* amorphous Hf59Ni41 oxynitride with 25% N: ML-r²SCAN+rVV10 (remark: a learned potential made the glass) ρ 8.82 g cm⁻³
* Te₄₃Sb₂₇Se₁₆As₁₄ glass: ML-r²SCAN+rVV10 (remark: a learned potential made the glass) ρ 5.57 g cm⁻³
* amorphous Sb37Ge13Se50: ML-r²SCAN+rVV10 (remark: a learned potential made the glass) ρ 5.17 g cm⁻³
* Nb₂O₅-TiO₂-HfO₂ glass (molar ratio 75.4:17.5:7): ML-r²SCAN+rVV10 (remark: a learned potential made the glass) ρ 4.32 g cm⁻³
* Te₅₄Ge₃₅Ga₁₁ glass: ML-r²SCAN+rVV10 (remark: a learned potential made the glass) ρ 5.42 g cm⁻³
* Se₅₄S₂₇Si₁₉ glass: ML-r²SCAN+rVV10 (remark: a learned potential made the glass) ρ 3.14 g cm⁻³
* Se₆₅Si₃₅ glass: ML-r²SCAN+rVV10 (remark: a learned potential made the glass) ρ 3.21 g cm⁻³
* Y₂O₃-Al₂O₃-Ta₂O₅-Nb₂O₅ glass (molar ratio 54:20:14:12): ML-r²SCAN+rVV10 (remark: a learned potential made the glass) ρ 5.44 g cm⁻³
* Al₀.₉₁Si₀.₀₉O₁.₃N₀.₁₆ glass: ML-r²SCAN+rVV10 (remark: a learned potential made the glass) ρ 3.11 g cm⁻³
* Ta₂O₅-HfO₂-SrO-Lu₂O₃ glass (molar ratio 56.8:22.4:17.6:3.2): ML-r²SCAN+rVV10 (remark: a learned potential made the glass) ρ 7.66 g cm⁻³
* Nb₂O₅-ZrO₂-SrO glass (molar ratio 57.5:28.3:14.2): ML-r²SCAN+rVV10 (remark: a learned potential made the glass) ρ 4.57 g cm⁻³
* amorphous Ga51Lu38Si11 oxide: ML-r²SCAN+rVV10 (remark: a learned potential made the glass) ρ 6.53 g cm⁻³
* amorphous Ti47Ta29Nb24 oxide: ML-r²SCAN+rVV10 (remark: a learned potential made the glass) ρ 5.29 g cm⁻³
* Mo₅₀B₃₈Hf₁₂ glass: ML-DFT (r2SCAN) (remark: a learned potential made the glass) ρ 9.54 g cm⁻³
* Ta₂O₅-Bi₂O₃ glass (molar ratio 76:24): ML-r²SCAN+rVV10 (remark: a learned potential made the glass) ρ 7.95 g cm⁻³
* HfO₂-Nb₂O₅-La₂O₃-Y₂O₃ glass (molar ratio 83.7:7.6:6.4:2.3): ML-r²SCAN+rVV10 (remark: a learned potential made the glass) ρ 8.27 g cm⁻³